Estimates, from a fitted model

For each compound: ML-estimated C_44 [GPa]; ML-estimated bulk modulus [GPa]
LaMgSiP5 is 45 67
K4InSbCl12 is 7.0 14
Si0.9Au0.1 is 51 100
MnCoLi is 33 62
NbCrIr is 100 270
Te1.43Mo3Sb5.57 is 74 110
V0.7Br0.3 is 35 66
Se2O5F2 is 8.0 15
KCl0.21Br0.79 is 5.5 16
ZnCr is 90 110
Al0.92Sc0.08N is 110 190
Mg0.24Fe0.76O is 62 150
SrClBr is 13 35
Si0.85Ti0.15O2 is 42 64
Rh0.97Re0.03 is 180 270
Nd4As2O is 30 80
SrAs is 27 46
Pr2Se2O7 is 38 90
Mo3Sb6.32Te0.68 is 69 110
OTe is 27 34
ScSnRh [Im-3m, cubic] is 66 130
Hf3Al8C9 is 140 190
Dy1.4Nd0.6Ti2O7 [Fd-3m] is 90 200
VIn2 [P6422, hexagonal] is 46 79